Estimated by a model fitted to DFT

| Crystal | Theory | Remark | Work of separation [J/m²] |
|---|---|---|---|
| P$\bar{4}$3m Cu$_3$NbSe$_4$(110) on a Pm$\bar{3}$m PbTiO$_3$(100) substrate | estimated r²SCAN+rVV10 | - | 0.62 |
| R$\bar{3}$m Ti$_8$C$_5$(0001) on a Pm$\bar{3}$m NdHg(110) substrate | estimated r²SCAN+rVV10 | - | 2.93 |
| I41/amd YSi2(001) on Pnma GeSe(001) | estimated r²SCAN+rVV10 | this method failed a lab check: work of separation | 0.7 |
| P6$_3$mc Ru$_7$B$_3$(11$\bar{2}$0) on a F$\bar{4}$3m CdTe(110) substrate | estimated r²SCAN+rVV10 | this method failed a lab check: work of separation | 1.93 |
| Fm-3m Li2Se(111) on Fm-3m CaSe(100) | estimated r²SCAN+rVV10 | - | 0.39 |
| P4/mbm Nb$_3$B$_2$(100) on a F$\bar{4}$3m BeS(111)A substrate | estimated r²SCAN+rVV10 | this method failed a lab check: work of separation | 3.21 |
| P6$_3$mc MoN(10$\bar{1}$0) on a Fm$\bar{3}$m VN(100) substrate | estimated r²SCAN+rVV10 | - | 2.84 |
| Zr-terminated SrZrO$_3$(101)–Cu$_3$Au(111) interface | estimated r²SCAN+rVV10 | this method failed a lab check: a work of adhesion's change between two substrates | 1.05 |
| Fm-3m YH2(110) on R-3m Ti5Al2C3(0001) | estimated r²SCAN+rVV10 | - | 1.9 |
| Fdd2 Y3Ge5(011) on Pnma Cr3C2(100) | estimated r²SCAN+rVV10 | - | 3.2 |
| C2/m TaAs$_2$(20$\bar{1}$) on a P4/mbm Nb$_3$B$_2$(111) substrate | estimated r²SCAN+rVV10 | - | 3.76 |
| P6/mmm TiB$_2$(10$\bar{1}$1) on a P6$_3$mc CdSe(0001)B substrate | estimated r²SCAN+rVV10 | this method failed a lab check: work of separation | 1.61 |
| Fm$\bar{3}$m La(111) on an I$\bar{4}$2d AgGaTe$_2$(103) substrate | estimated r²SCAN+rVV10 | this method failed a lab check: work of separation | 2.22 |
| I4/mmm Hf$_3$Te$_2$(001) on an Im$\bar{3}$m Na(110) substrate | estimated r²SCAN+rVV10 | - | 0.6 |
| Pm-3m Sr3SnO(110) on F-43m SiC(110) | estimated r²SCAN+rVV10 | this method failed a lab check: work of separation | 1.52 |
| Pnnm CuSe2(001) on Fm-3m Li2Te(111) | estimated r²SCAN+rVV10 | this method failed a lab check: work of separation | 0.39 |
| R$\bar{3}$m PtCoO$_2$(0001) on a P$\bar{3}$m1 MgBe$_2$N$_2$(10$\bar{1}$1) substrate | estimated r²SCAN+rVV10 | this method failed a lab check: work of separation | 3.09 |
| Ag(001) on Na2O(111) (antifluorite structure) | estimated r²SCAN+rVV10 | this method failed a lab check: a work of adhesion's change between two substrates | 0.54 |
| corundum-structured In$_2$O$_3$(11$\bar{2}$0)–Al(111) interface | estimated r²SCAN+rVV10 | this method failed a lab check: a work of adhesion's change between two substrates | 1.91 |
| P6$_3$/mcm Hf$_5$Al$_3$N(10$\bar{1}$0) on a F$\bar{4}$3m HoAuSn(110) substrate | estimated r²SCAN+rVV10 | this method failed a lab check: work of separation | 2.68 |
| Fd$\bar{3}$m LaNi$_2$(100) on a Pm$\bar{3}$n W(100) substrate | estimated r²SCAN+rVV10 | - | 4.61 |
| I4$_1$/amd Mo$_2$N(101) on a Pnma TiSi(110) substrate | estimated r²SCAN+rVV10 | - | 4.41 |
| I$\bar{4}$ Ni$_3$P(100) on a Pm$\bar{3}$m SrHg(100) substrate | estimated r²SCAN+rVV10 | - | 2.44 |
| P$\bar{3}$m1 SrZn$_2$As$_2$(0001) on a R$\bar{3}$m Ca$_2$AsI(0001) substrate | estimated r²SCAN+rVV10 | - | 0.23 |